ML-hybrid DFT (HSE06) gives orthorhombic LiVO<sub>2</sub>(TaO<sub>3</sub>)<sub>2</sub> (P2<sub>1</sub>2<sub>1</sub>2<sub>1</sub>, No. 19) an estimated bandgap of 3.97 eV. ML-r²SCAN+rVV10 with HSE06 band edges predicts that As<sub>i</sub> in tetragonal BaHg<sub>2</sub>As<sub>2</sub> (I4<sub>1</sub>/amd, No. 141) (under the most favorable growth conditions for the defect) (remark: further charges may be stable) has a formation energy with the Fermi level at midgap of 1.46 eV. ML-DFT (r2SCAN) gives kesterite Ag<sub>2</sub>CdSnSe<sub>4</sub> a high-frequency dielectric constant ε<sub>∞</sub> (r2SCAN) of 9.1. ML-DFT (r2SCAN) gives trigonal Li<sub>4</sub>Er<sub>2</sub>Lu<sub>2</sub>O<sub>11</sub> (P-3, No. 147) an ε(0) of 11.7. ML-DFT (r2SCAN) gives a (001)-oriented tetragonal TiPdSn surface (I-4c2, No. 120) a γ<sub>surf</sub> of 1.69 J m-2. ML-hybrid DFT (HSE06) predicts that H<sub>i</sub> in monoclinic Cu<sub>2</sub>CdSnSe<sub>3</sub>S (Cm, No. 8) (remark: further charges may be stable) has a (+1/0) charge transition level above the VBM of 0.73 eV. ML-DFT (r2SCAN) predicts that orthorhombic Cs<sub>3</sub>RbNp<sub>2</sub>Tl<sub>2</sub>S<sub>8</sub> (Pbcm, No. 57) has an isotopically pure average lattice thermal conductivity at 300 K (r2SCAN, BTE) of 0.52 W/m-K. ML-DFT (r2SCAN) gives CrMn2Pd2 (Cmcm) a modulus of rigidity (G) of 57 GPa. ML-r²SCAN+rVV10 gives rhombohedral Hf<sub>8</sub>RhGe<sub>3</sub>Mg<sub>4</sub> (R-3m, No. 166) an estimated bandgap of 0.00 eV. ML-hybrid DFT (HSE06) predicts that Sc2VTe5 (P-1) has an estimated bandgap of 0.00 eV. ML-DFT (r2SCAN) gives a (213)-oriented tetragonal Cu<sub>7</sub>Pd surface (I4<sub>1</sub>/acd, No. 142) an electron work function of 4.63 eV. ML-r²SCAN+rVV10 predicts that trigonal SnBr<sub>2</sub> (P-3m1, No. 164) (remark: without LO-TO splitting) has an ω<sub>max</sub>(Γ) of 152 cm-1.